AlGaP2 [R3m, #160], Ga-on-Al antisite defect, in the growth that favours it most by ML-r2SCAN with HSE06 band edges (remark: further charges may be stable) → formation energy with the Fermi level at midgap -0.04 eV
YGaI homobilayer by ML-r2SCAN+rVV10 (remark: this method failed a lab check) → interlayer separation energy 0.236 J m-2
GaLi5S4 [P-42m, #111] by ML-r²SCAN → predicted VBM–CBM gap 3.28 eV
potassium lutetium sulfide (0001)/rubidium calcium fluoride (100) interface by ML-r2SCAN+rVV10 (remark: this method failed a lab check) → work of interfacial separation 0.60 J m-2
CuCrP2Se6 (CCPSe) [C2, #5], Se-on-P antisite defect, in the growth that favours it most by ML-r2SCAN+rVV10 with HSE06 band edges (remark: further charges may be stable) → formation energy with the Fermi level at midgap 1.41 eV
In4IrZr5 [P4/mmm, #123] by ML-r²SCAN → ωp 3.92 eV
La2O4Sr [R-3m, #166] by ML-r2SCAN+rVV10 (remark: without LO-TO splitting) → highest phonon wavenumber at q = 0 (without LO–TO splitting) 491 cm^-1
dinickel silicide (100) (Co2Si type)/titanium nitride (001) interface by ML-r2SCAN+rVV10 (remark: this method failed a lab check) → work of separation (WoS) 2.27 J m-2
Fe3GeSb [P4/mnc, #128] by ML-r²SCAN → heat of formation 0.10 eV per atom
In0.4375Al0.5625As/In0.625Al0.375As0.8125P0.1875 heterostructure (substrate: InP(001)) by ML-HSE06 with spin–orbit coupling (remark: this method failed a lab check) → band offset CBM(In0.625Al0.375As0.8125P0.1875) − CBM(In0.4375Al0.5625As) -0.18 eV
Bi7CaS4Sc8 [P-62m, #189], (11-20) face by ML-GGA-PBEsol → surface energy 0.68 J m-2
Pd(001) on NbO(110) (niobium monoxide structure) by ML-r2SCAN+rVV10 (remark: this method failed a lab check) → work of separation (WoS) 3.66 J m-2
CuSZn [Fd-3m, #227] by ML-GGA-PBEsol → elastic shear modulus 15.3 GPa
amorphous Si61Au23B16 oxide by ML-r²SCAN (remark: a learned potential made the glass) → low-frequency dielectric constant 5.11
non-crystalline Ti49Si39B12 (at.%, 2.400 g/cc) by ML-r2SCAN+rVV10 (remark: a learned potential made the glass) → E 170 GPa
Mn3PdS8 [R-3m, #166], at 300 K by ML-r2SCAN+rVV10 → isotopically pure κph 25.5 W m-1 K-1